Estimated by a model fitted to DFT

When the Ag_Hf-Zn_Hf pair in HfZrO4 (Pc) (an ordered alloy) is calculated with surrogate HSE06 (remark: shallow levels aren't counted), the ε(+2/+1) − E_V is 0.32 eV.